Task: estimate the ML-r2SCAN result for NbCoRh<sub>2</sub> (space group R3m).
Answer: E 275 GPa

Q: What does ML-r2SCAN+rVV10 and r2SCAN give for Cs<sub>3</sub>AlAs<sub>2</sub> (space group C2/c)?
A: The vibrational frequency with the highest IR intensity is 383 1/cm.

Task: estimate the ML-r2SCAN result for Sr6Fe27Si14B6 (space group Cmmm).
Answer: mean atomic volume 13.6 Å³/atom

Q: What does ML-r2SCAN give for Pd<sub>4</sub>CuAu (space group C2/m)?
A: The absorptive part of the interband relative permittivity at 0.75 eV is 54.